Neural-network predictions for materials that may not exist.

| Compound | Space group | Case | Theory | Remark | Result |
|---|---|---|---|---|---|
| Ga2SiO3 | P-31m | (10-11) surface | ML-RPBE | - | energy of adsorption of OH (GGA-RPBE) -0.18 eV |
| tetragonal CsIF₄ | I4/mcm | T = 300 K | ML-r2SCAN meta-GGA | - | isotope-pure lattice thermal conductivity (LTC) 0.68 W/m-K |
| PbF₂(110) (fluorite structure)–Ir(111) interface | - | - | ML-r2SCAN+rVV10 with HSE06 band edges | - | barrier height ΦBn 2.93 eV |
| interface between Lu₃Nb and a-ZrO₂ | - | - | ML-r2SCAN meta-GGA | a learned potential made the glass | unrelaxed Wad 4.71 J m⁻² |
| In₀.₁₈₇₅Ga₀.₈₁₂₅As₀.₅₆₂₅P₀.₄₃₇₅–Al₀.₈₁₂₅Ga₀.₁₈₇₅As₀.₁₂₅P₀.₈₇₅ heterointerface on In₀.₁₂₅Al₀.₈₇₅As(001) | - | - | ML-HSE06 + spin-orbit coupling | this method failed a lab check | CBO (Al₀.₈₁₂₅Ga₀.₁₈₇₅As₀.₁₂₅P₀.₈₇₅ − In₀.₁₈₇₅Ga₀.₈₁₂₅As₀.₅₆₂₅P₀.₄₃₇₅) -0.17 eV |
| monoclinic Zn₃Cu₁₆Si₃(312̄) | C2/m | - | ML-r2SCAN meta-GGA | - | work function 4.82 eV |
| amorphous Sc71Ni29 | - | - | ML-r2SCAN meta-GGA | a learned potential made the glass | mass density (ρ) 4.17 g/cm^3 |
| orthorhombic Ni₂Bi₉TeP₄S₂ | Fddd | - | ML-DFT (PBEsol) | - | electron-phonon resistivity at 300 K 78 μΩ·cm |
| β-Co(100)/RbF(100) interface | - | - | ML-r2SCAN+rVV10 | this method failed a lab check | work of separation W_sep 0.40 J m⁻² |
| orthorhombic CaGa₂SnN₄ | Pmn2₁ | - | ML-r2SCAN meta-GGA | - | total (electronic + ionic) dielectric constant 11.6 |
| bilayer MoNCl3 | - | - | ML-r2SCAN+rVV10 | this method failed a lab check | ideal work of separation 0.161 J m⁻² |
| PdPb₂–AlGaN₂(101̄0) interface | - | - | ML-r2SCAN with HSE06 band edges | this method failed a lab check | barrier height ΦBn 2.13 eV |
| orthorhombic Sc₃Pd₄Zn₂(211) | Amm2 | - | ML-r2SCAN+rVV10 | - | surface formation energy 1.61 J m⁻² |
| tetragonal Hf₄CuGe | I422 | - | ML-r2SCAN meta-GGA | - | estimated E_gap 0.00 eV |
| monoclinic C₅H₈O₅Zn(010) | P2₁/c | - | an ML model of the study of adsorption in HSE06+D4 (starting from r2SCAN's structures) | - | E_ads of OH (HSE06+D4) 1.83 eV |
| Cs4Na2Ir3Cl15 | P-1 | - | ML-r2SCAN+rVV10 | - | effective mass of electrons 3.7 m_0 |